Within ML-r2SCAN, Cu1 Hf4 Rh1 in I422, no. 97 is found to have a plasma frequency of 2.70 eV.

Al3 Cu2 Er3 Ni1 in P4/m, no. 83 was studied in ML-r2SCAN, where its plasma frequency equals 3.73 eV.

Rh6 Sb2 Sr1 in P4/mmm, no. 123 was studied in ML-r2SCAN, where its plasma frequency equals 3.40 eV.

Y23FeInSi7 in P1 was studied in ML-r2SCAN, where its plasma frequency equals 0.98 eV.

Within ML-r2SCAN, B2 Rh1 Sc3 in Cm, no. 8 is found to have a plasma frequency of 2.69 eV.

Ac1 Ca7 Ga5 Zn2 in Imma, no. 74 was studied in ML-r2SCAN, where its plasma frequency equals 3.52 eV.

Within ML-r2SCAN, Fe1 Nb3 Ni2 Zn2 in Cmmm, no. 65 is found to have a plasma frequency of 3.16 eV.

Within ML-r2SCAN, Ca1 Fe1 In1 Sn1 in C2/m, no. 12 is found to have a plasma frequency of 2.81 eV.